# Estimates from a network trained on simulations for materials that may not exist

[ML-r²SCAN] TlNa(BiF4)2 (No. 148): cohesive energy = 3.8 eV/atom
[ML-r²SCAN] ScIrPtSi2 (No. 129): cohesive energy = 6.3 eV/atom
[ML-r²SCAN] Sc5Ni2Bi (No. 140): cohesive energy = 4.4 eV/atom
[ML-r²SCAN] Tl2Ge2AsNbO10 (No. 33): cohesive energy = 4.9 eV/atom
[ML-r²SCAN+rVV10] C26H22NiN12 (No. 2): cohesive energy = 5.1 eV/atom
[ML-r²SCAN] AcNi13 (Fm-3c): cohesive energy = 4.6 eV/atom
[ML-r²SCAN] Cs3ClO5 (P4/nmm): cohesive energy = 3.0 eV/atom
[ML-r²SCAN] Zr6AlB11 (P-62m): cohesive energy = 6.9 eV/atom
[ML-r²SCAN+rVV10] NiZnGe (No. 216): cohesive energy = 3.7 eV/atom
[ML-r²SCAN+rVV10] Ir2AsO5 (P2/m): cohesive energy = 5.0 eV/atom
[ML-r²SCAN+rVV10] CaBeAgO8 (Cmmm): cohesive energy = 3.9 eV/atom
[ML-r²SCAN+rVV10] In6SnTe10 (No. 119): cohesive energy = 3.0 eV/atom
[ML-r²SCAN] Co2Ni6Pt (No. 12): cohesive energy = 4.8 eV/atom
[ML-r²SCAN] Tc7CN2 (No. 187): cohesive energy = 6.3 eV/atom
[ML-r²SCAN] Cu24As7Ta (No. 44): cohesive energy = 3.8 eV/atom
[ML-r²SCAN] Ta3Co8Si6B4Rh3 (No. 11): cohesive energy = 6.0 eV/atom
[ML-r²SCAN] In2Al3N5 (No. 33): cohesive energy = 4.9 eV/atom
[ML-r²SCAN] MgIrAs (No. 189): cohesive energy = 4.4 eV/atom
[ML-r²SCAN+rVV10] NaAgV2Mo2O12 (No. 2): cohesive energy = 5.5 eV/atom
[ML-r²SCAN+rVV10] C12H12CuN2O6W (No. 15): cohesive energy = 5.1 eV/atom
[ML-r²SCAN+rVV10] V2SeS2 (P-3m1): cohesive energy = 4.8 eV/atom
[ML-r²SCAN] SrAu4Co8Ge (No. 99): cohesive energy = 4.1 eV/atom
[ML-r²SCAN+rVV10] Cs2PdGa2 (No. 2): cohesive energy = 2.7 eV/atom
[ML-r²SCAN] PtBeF6 (No. 62): cohesive energy = 4.0 eV/atom